zinc metagermanate (0001) on lead metaantimonate (10-11) by ML-r²SCAN+rVV10 with HSE06 band edges → valence band discontinuity ΔEv (positive if higher in ZnGeO3) -0.52 eV
cadmium cyanamide (01-12) contacted by LiTl(110) by ML-r²SCAN+rVV10 with HSE06 band edges (remark: this method failed a lab check) → ΦBn 1.70 eV
TaCoSi2 in #63 by ML-r2SCAN → bare plasma frequency ωpl 2.98 eV
Ca3CePt4 in I4/mmm, (103) surface by ML-r2SCAN → ΔE_ads(HCOO) at the r²SCAN level -3.37 eV
BaSnO3/BaSn0.5Ge0.5O3 on BaSnO3(001) by an ML model of a dielectric-dependent hybrid with spin–orbit coupling (remark: this method failed a lab check) → conduction band discontinuity ΔEc (positive if higher in BaSn0.5Ge0.5O3) -1.01 eV
amorphous BaO–HfO2 (69 mol% BaO, 31 mol% HfO2) by ML-r²SCAN+rVV10 (remark: a learned potential made the glass) → energy of formation -3.29 eV/atom
Rb3V5O14 in P63/mmc, V and Rb on each other's sites, charge: 0 by ML-r2SCAN → ΔE for site exchange of a nearby atom pair 4.99 eV
amorphous C96H4 at 2.563 g/cm³ by ML-r²SCAN+rVV10 (remark: a learned potential made the glass) → Young modulus 395 GPa
lanthanum scandate (100) on germanium monosulfide (100) by ML-r²SCAN+rVV10 with HSE06 band edges → valence band discontinuity ΔEv (positive if higher in LaScO3) -2.66 eV
ZnAl2S4 (zinc thioaluminate) in #6, temperature: 300 by ML-r2SCAN → r2SCAN-BTE orientationally averaged lattice thermal conductivity at 300 K in the isotopically pure limit 11.4 W/(m·K)
Ti7Ru4Os5Sb4 in #160 by ML-HSE06 → estimated VBM–CBM gap 0.90 eV
DyTiAlNiRu in P4mm by ML-r2SCAN → incompressibility 129 GPa